Estimated by a model fitted to DFT

Formula & Theory & Remark & W$_{sep}$ [J/m^2] \\
\hline
Ca-ended CaZrO$_{3}$(010)–Re(0001) interface & ML-estimated r2SCAN+rVV10 & this method failed a lab check: a work of adhesion's change between two substrates & 1.13 \\
cubic Pt(110) grown on tetragonal CrO$_{2}$(100) & ML-estimated r2SCAN+rVV10 & - & 1.82 \\
cubic ZrN(100) grown on orthorhombic BiCuS$_{2}$(001) & ML-estimated r2SCAN+rVV10 & this method failed a lab check: work of separation & 1.62 \\
P63/mmc NiAs(10-11) on Pm-3m Ni3Si(110) & ML-estimated r2SCAN+rVV10 & - & 3.69 \\
Ga(010) on V2O5(001) (shcherbinaite structure) & ML-estimated r2SCAN+rVV10 & this method failed a lab check: a work of adhesion's change between two substrates & 0.99 \\
cubic Co$_{2}$FeAl(111) grown on monoclinic Ta$_{2}$Te$_{3}$(20-1) & ML-estimated r2SCAN+rVV10 & - & 1.44 \\
Immm LiC(101) on I41/amd CaCrO4(101) & ML-estimated r2SCAN+rVV10 & - & 0.78 \\
hexagonal Mg(0001) grown on rhombohedral KPrS$_{2}$(10-14) & ML-estimated r2SCAN+rVV10 & this method failed a lab check: work of separation & 0.44 \\
K(110) on Hf-ended SrHfO3(010) (orthorhombic perovskite structure) & ML-estimated r2SCAN+rVV10 & this method failed a lab check: a work of adhesion's change between two substrates & 0.7 \\
rhombohedral Pt$_{2}$Te$_{3}$(0001) grown on W(111) (Im-3m) & ML-estimated r2SCAN+rVV10 & - & 2.05 \\
hexagonal Mg(10-10) grown on cubic PbF$_{2}$(111) & ML-estimated r2SCAN+rVV10 & this method failed a lab check: work of separation & 0.75 \\
orthorhombic Ti$_{6}$Ge$_{5}$(010) grown on orthorhombic NiGe(101) & ML-estimated r2SCAN+rVV10 & - & 3.08 \\
LaInO$_{3}$(010)–Pd(001) interface & ML-estimated r2SCAN+rVV10 & this method failed a lab check: a work of adhesion's change between two substrates & 2.06 \\
hexagonal Zr$_{5}$Al$_{3}$C(10-10) grown on SnSe(010) (Cmcm) & ML-estimated r2SCAN+rVV10 & this method failed a lab check: work of separation & 1.47 \\
P4/mmm FeNi(100) on P-6m2 LiPd(0001) & ML-estimated r2SCAN+rVV10 & - & 3.73 \\
orthorhombic NiSi(001) grown on tetragonal MnPt(110) & ML-estimated r2SCAN+rVV10 & - & 3.39 \\
P21/c Pd7Se2(001) on P63/mmc Ta3AlC2(0001) & ML-estimated r2SCAN+rVV10 & - & 3.95 \\
tetragonal Nb$_{4}$O$_{5}$(101) grown on tetragonal VNi$_{3}$(112) & ML-estimated r2SCAN+rVV10 & - & 2.66 \\
tetragonal CrO$_{2}$(110) grown on tetragonal ZrAl$_{3}$(101) & ML-estimated r2SCAN+rVV10 & - & 3.48 \\
cubic LaRh$_{2}$(110) grown on hexagonal WS$_{2}$(0001) & ML-estimated r2SCAN+rVV10 & this method failed a lab check: work of separation & 1.28 \\
Fm-3m InTe(100) on P-4m2 CdZnTe2(001) [zincblende (100)] & ML-estimated r2SCAN+rVV10 & this method failed a lab check: work of separation & 0.5 \\
hexagonal Ti$_{3}$SiC$_{2}$(0001) grown on tetragonal V$_{3}$S(101) & ML-estimated r2SCAN+rVV10 & - & 3.73 \\
orthorhombic Ni$_{2}$Si(001) grown on cubic Ca$_{2}$Ta$_{2}$O$_{7}$(100) & ML-estimated r2SCAN+rVV10 & this method failed a lab check: work of separation & 1.05 \\
F-43m YPtSb(110) on Cmc21 SrBi2Ta2O9(100) & ML-estimated r2SCAN+rVV10 & - & 1.51 \\
Pm-3m TmAu(100) on Pnma SrNbO3(010) & ML-estimated r2SCAN+rVV10 & - & 2.34 \\
hexagonal InGaO$_{3}$(11-20) grown on cubic Cu$_{3}$TaTe$_{4}$(100) & ML-estimated r2SCAN+rVV10 & - & 0.81 \\
Im-3m Nb(111) on Fd-3m Bi2Ir2O7(111) & ML-estimated r2SCAN+rVV10 & - & 4.02 \\
W$_{2}$C(111)–In(101) interface & ML-estimated r2SCAN+rVV10 & this method has passed no lab check, and failed one on pairs that react & 2.35 \\
Sr-ended SrVO$_{3}$(001)–Ag(001) interface & ML-estimated r2SCAN+rVV10 & this method has passed no lab check, and failed one on pairs that react & 0.86 \\
cubic TiRu(100) grown on tetragonal BAsO$_{4}$(100) & ML-estimated r2SCAN+rVV10 & this method failed a lab check: work of separation & 3.61 \\
rhombohedral TeO$_{3}$(11-20) grown on cubic Rb$_{2}$PbCl$_{6}$(110) & ML-estimated r2SCAN+rVV10 & - & 0.42 \\
orthorhombic FeAl$_{6}$(001) grown on orthorhombic SrTa$_{2}$O$_{6}$(101) & ML-estimated r2SCAN+rVV10 & this method failed a lab check: work of separation & 1.15 \\